Rough figures, taken from calculations and perturbed at random.

Within the approximate HSE06 with spin–orbit coupling approximation, the hole barrier from the first layer into the second for the junction between In₀.₃₁₂₅Al₀.₆₈₇₅As₀.₆₂₅P₀.₃₇₅ and Ge, strained to Ge (110) takes the value about -1.1 eV.
For the hole barrier from the first layer into the second for the junction between InAlAs (75% In) and In₀.₈₇₅Al₀.₁₂₅As₀.₉₃₇₅P₀.₀₆₂₅, strained to InP (001), the approximate HSE06 with spin–orbit coupling value is -0.22 eV.
For the junction between PbSnO₃ and K₀.₅Ag₀.₅Ta₀.₇₅Nb₀.₂₅O₃, strained to PbSnO₃ (001), we find the approximate dielectric-dependent hybrid with spin–orbit coupling hole barrier from the first layer into the second to be 0.05 eV.
The approximate HSE06 with spin–orbit coupling hole barrier from the first layer into the second for the junction between AlPSb (56.25% Sb) and InAlAs (37.5% In), strained to InP (001) is 0.0 eV.
Density functional theory with approximate HSE06 with spin–orbit coupling puts the hole barrier from the first layer into the second for the junction between InAlP (25% In) and GaAsP (25% P), strained to GaAs (110) at -0.70 eV.
The short answer is that the approximate HSE06 with spin–orbit coupling hole barrier from the first layer into the second for the junction between GaAs and In₀.₁₈₇₅Al₀.₈₁₂₅As₀.₈₁₂₅P₀.₁₈₇₅, strained to GaAs (110) is 0.5 eV.
Approximate HSE06 with spin–orbit coupling puts the hole barrier from the first layer into the second for the junction between InGaSb (56.25% In) and InAlSb (62.5% In), strained to In₀.₆₂₅Al₀.₃₇₅Sb (001) at about 0.3 eV.
The hole barrier from the first layer into the second obtained with approximate dielectric-dependent hybrid with spin–orbit coupling for the junction between Ba₀.₅Pb₀.₅HfO₃ and BaZrO₃, strained to BaZrO₃ (001) is 0.34 eV.
